Machine-learning estimates, not calculations

β-gallium sesquioxide (C2/m), In interstitial migration, q=+1 | surrogate HSE | migration barrier: 0.85 eV
4H-SiC (P63mc), Ba on C's site next to C on Si's site | ML-estimated HSE | pairing energy for (Ba_C-C_Si)× formed from Ba_C× + C_Si× (positive means attraction): 2.74 eV